Estimates, from a fitted model

For each compound: ML-estimated incompressibility [gigapascals]; ML-estimated melting point [kelvin]; ML-estimated room-temperature thermal conductivity [W/m·K]; ML-estimated Debye temperature [K]; ML-estimated average volume per atom [Å³]
Na5N7 28 650 5.00 380 14.27
Ga₀.₅Al₀.₅ 67 490 95 320 17.89
Eu₂O₉SbSr₂Ti 140 2000 2.12 430 13.56
Ir0.6365P0.0335Se2 80 1300 2.94 250 20.3
Br₃FeO₉ 33 580 2.47 270 14.77
Ba0.92La0.08FeO2.833 (Pm-3m) 130 1700 5.0 440 12.87
Mn₂Si 150 1500 9.2 550 11.91
Cr₂SiTe₄ 35 1100 1.27 200 26.1
NaIn(SnO3)2 150 1900 6.6 470 12.14
Zn2Sn 57 600 51 250 20.9
Al₂S₄Sr 42 1500 2.29 340 23.3
Be3Fe2Si6O18 140 1700 6.9 690 11.31
EuFe2N2 90 1600 6.4 390 12.93
BClF₈ 8 200 1.28 200 13.69
K4Ti3S8 32 1100 1.12 260 24.6
Zr3Zn3C (Fd-3m) 140 1700 3.46 370 16.30
CoFeOsRe 310 2000 38.3 430 12.67
PrNi₁.₄Co₀.₆ 90 1100 9.1 210 16.93
LaCo4Sb12 90 1200 3.67 300 22.6
Lu4CaSO9 130 2000 1.56 390 13.17
WB0.8Si0.2 340 2800 26.2 500 10.95
In₀.₇₅Fe₀.₂₅Sb (F4̄3m) 50 740 3.30 200 29.4
LaRh₅ (P6/mmm) 170 2000 22.7 320 17.38
Cu7NiO8 120 1400 4.25 370 10.14